ML-GW (G0W0 from HSE06) predicts that MnAgSn4S7 (P4/mmm) has an estimated band gap of 0.14 eV.
ML-HSE06 gives K4RbMn6Po8Au (Ibam) an estimated band gap of 1.83 eV.